Estimates, from a fitted model

Columns: ML-estimated fundamental band gap [electron-volts]; ML-estimated volume per atom V₀ [Å³/atom]; ML-estimated thermal conductivity [W/(m K)]; ML-estimated enthalpy of formation [eV/atom]; ML-estimated melting point T_m [K]
AgGa₀.₀₄As₀.₉₆Se₂: 1.26 22 0.58 -0.14 807
NaCaP3O9: 7.67 12.7 1.73 -2.72 1163
Be3In2Si6O18: 6.82 11.7 6.5 -2.91 1943
CsSc(SeS₃)₂ (Pnma): 2.02 27 0.83 -0.84 797
Li0.45Cu1.55ZnSnS4: 1.62 20 2.47 -0.69 1198
SrCdCu₂S₄: 1.62 21 1.24 -0.89 1169
GdSI: 3.56 32 1.30 -2.05 1595
ZnAl2Te2S2: 2.95 25 2.65 -0.93 1416
Tb₃SiS₆Cl (Pnma): 2.84 22 1.09 -1.95 1614
Rb6Zr3Br4F14: 5.31 21 1.14 -3.26 996
Rb₂Ho₀.₉Gd₀.₁Nb₂Se₁₁: 1.34 29 0.61 -1.02 1101
Na₁.₉₂Cu₀.₀₈SrSnS₄: 2.80 24 1.14 -1.35 1212
Eu₄Ag₂GeB₂O₁₀: 1.91 13.4 2.20 -2.56 1556
Mg8TaNb4RhO22: 2.79 10.9 2.53 -2.91 1918
Gd₂Sn₂ZnS₂O₁₄: 4.72 13.0 2.49 -2.30 1466
Hg₁.₆Pb₀.₄CN₂Cl₂ (P2₁/c): 3.29 21 0.65 -0.18 583
Sr₂Cs₂HfS₅: 3.24 30 1.04 -2.03 1784
Pr₅As₂Cl₃O₉: 3.93 17.2 1.96 -2.99 1593
Al₁.₂Co₀.₈O₃: 2.78 9.1 9.8 -2.63 2126
Ir2Sn2.9Ge0.1Se3 (R-3): 0.50 22 6.5 -0.54 1472
GaP₀.₃₂Sb₀.₆₈: 1.05 26 9.0 -0.31 1066
BiOBr0.2I0.8: 1.72 24 0.87 -1.02 912
K₂Ba₃Os₃O₁₀: 0.40 14.9 2.90 -1.99 1592
Eu₃SbAs₃O: 0.46 25 1.15 -1.52 1461
NiAg₀.₁Cu₀.₉Ge₄N₄: 1.46 14.3 5.6 0.01 1134
V0.1Nb0.9Li7S6: 2.57 17.8 1.58 -1.39 1232
Rb₆PSe₅Cl: 2.56 35 0.500 -1.31 909
Cs₂MnH₉: 3.37 16.1 1.47 -0.12 553
Ag₂Sn₀.₆Ge₀.₄Se₃: 0.85 26 0.281 -0.25 907
La₄GdAl₃O₁₂: 6.24 12.3 3.51 -3.76 2216
K₃Y₀.₉₉Tb₀.₀₁P₂O₈: 7.53 14.7 1.77 -2.95 1594
KFeSn₂Se₆: 1.30 29 1.03 -0.61 951